ML estimates for real and hypothetical materials

Q: What does ML-r2SCAN+rVV10 give for a (001) slab of SrAu₂SiS₄ (space group I222, orthorhombic)?
A: The surface energy is 0.34 J/m².

Task: estimate the ML-r2SCAN+rVV10 result for bcc Na (110) grown on hexagonal BeO (0001)A (remark: this method failed a lab check).
Answer: work of separation 0.84 J/m²

Q: What does ML-DFT (r2SCAN) give for a (110) slab of nickel manganese sulfide Ni₂MnS (space group Fm3̄m, cubic)?
A: The work function is 4.33 eV.

Task: estimate the ML-r2SCAN+rVV10 with HSE06 band edges result for monolayer InSe on Hf(0001) (remark: this method failed a lab check).
Answer: electron barrier 0.98 eV

Q: What does ML-DFT (r2SCAN) give for Zr7TiIn40Rh8 (space group Cmmm)?
A: The predicted band gap is 0.00 eV.

Q: What does ML-r2SCAN on a learned potential's paths give for gold diffusing interstitially in BaRu₂Au₉ intermetallic (space group P6/mmm, hexagonal) (path: the easiest)?
A: The migration barrier is 0.43 eV.

Q: What does ML-r2SCAN+rVV10 give for Mg₂ZnSe₂S (space group Cmc2₁, orthorhombic) (remark: without LO-TO splitting)?
A: The highest zone-center phonon frequency is 340 cm⁻¹.

Q: What does ML-r2SCAN with hybrid band edges give for a-Hf₀.₇B₀.₃O₁.₈₅ in contact with InSb (remark: a learned potential made the glass; this method failed a lab check)?
A: The electron barrier is 3.56 eV.

Task: estimate the ML-DFT (r2SCAN) result for CsMgZn₂Au₃ intermetallic (space group P3m1, trigonal).
Answer: bulk modulus 41.9 GPa

Q: What does ML-r2SCAN+rVV10 with HSE06 band edges give for a trirutile MgSb₂O₆ (100)/cubic BaO (100) heterostructure?
A: The valence offset (film less substrate) is -2.88 eV.

Q: What does ML-HSE06 with spin–orbit coupling give for the interface of Si₁₋ₓGeₓ (x = 0.875) with Si₀.₅₉₃₇₅Ge₀.₂₈₁₂₅Sn₀.₁₂₅ on a (001) Si₀.₂₅Ge₀.₇₅ substrate (remark: this method failed a lab check)?
A: The electron barrier from the first layer into the second is -0.25 eV.

Q: What does ML-RPBE give for the (013) surface of SrBi2 (space group P21/m)?
A: The adsorption energy of O by RPBE is -0.16 eV.

Task: estimate the ML-DFT (r2SCAN) result for the tantalum tungsten nitride TaW₂N₅ (space group I4mm, tetragonal).
Answer: bulk modulus 257 GPa

Task: estimate the ML-r2SCAN with HSE06 band edges result for InAlAs₂ (110) covered by LaIr₂ (remark: this method failed a lab check).
Answer: electron barrier 0.42 eV

Task: estimate the ML-r2SCAN+rVV10 result for orthorhombic Cu₃Sn (100) grown on hexagonal GaN (0001)A, fit 3 (remark: this method failed a lab check).
Answer: work of separation 2.36 J/m²

Task: estimate the ML-HSE06 with spin–orbit coupling result for AlAs0.6875Sb0.3125/In0.3125Al0.4375Ga0.25As0.3125P0.6875 on GaAs(001) (remark: this method failed a lab check).
Answer: hole barrier from the first layer into the second 0.59 eV